compound; space group; method; result
Sr6Ag3O; Cmc21; ML-r2SCAN meta-GGA; lowest Drude plasma frequency 1.64 eV
Ca₃FeNbO₇ (calcium iron niobium oxide); #107; ML-r2SCAN+U; estimated lowest direct bandgap 1.95 eV
Hf₂Se (hafnium selenide); #164; ML-r2SCAN+rVV10; ε_2 at 0.75 eV excluding the intraband (Drude) term 22.7
Zn-Pd-Al compound Zn₂Pd₅Al; #55; ML-r2SCAN meta-GGA; reflectivity at 450 nm 57.0 %
Ca-Ag-Zn compound Ca₃AgZn₄; #123; ML-r2SCAN meta-GGA; reflectivity at 550 nm 65.4 %
Zr₅Pb₃P (zirconium lead phosphide); #218; ML-r2SCAN meta-GGA; absorption cross section per unit volume of a small sphere in water from 400 to 700 nm 12.7 μm²/μm³
BaAl₂Te₄ (barium aluminum telluride); #82; ML-r2SCAN+rVV10 shifted to the HSE06 gap; index of refraction for c-polarized light (589 nm) 2.73
Fm-3m ScS(100) on Pnma PtSi(011); -; ML-r2SCAN+rVV10; work function difference (film minus the substrate) -2.25 eV
C14H16O4S; C2/c; ML-r2SCAN+rVV10 shifted to the HSE06 gap; direct-transition absorption onset at α = 1 × 10⁴ cm⁻¹ 4.73 eV
Ni-Y-Sc compound NiYSc; #62; ML-r2SCAN meta-GGA; lowest unscreened intraband plasma energy over electric-field directions 1.91 eV
CaTaBi2AsO9; Cmc21; ML-r2SCAN+rVV10 and r2SCAN; intensity of the strongest infrared line 1850 km/mol
Y₂Th₃N₆ (yttrium thorium nitride); #12; ML-HSE06 hybrid DFT; estimated energy gap including spin-orbit interaction 1.77 eV
SrZr(AsO₄)₂; #119; ML-r2SCAN meta-GGA; hole Fröhlich parameter α_h 5.3
Au-La-Rh compound AuLaRh; #166; ML-r2SCAN+rVV10; width of the hyperbolic frequency range 0.000 eV
Ti₂Si₄Te₉O₃; #15; ML-HSE06 hybrid DFT; index of refraction (n) 2.76
Y-V-Al compound YV₂Al₄; #139; ML-r2SCAN meta-GGA; stiffness matrix element C33 221 GPa